# Values estimated by a neural network

NiAuAl4 [C2/m]
functional: ML-r²SCAN
minimum unscreened plasma energy over polarizations: 5.49 eV

Mn4Fe4SnIr3O16 [Pnnm]
functional: ML-r²SCAN+U
electron DOS effective mass: 4.0 m0